Machine-learning estimates.

ML-r2SCAN+rVV10 predicts that Tl2Se3 (No. 9) has a shear modulus of 8.0 GPa.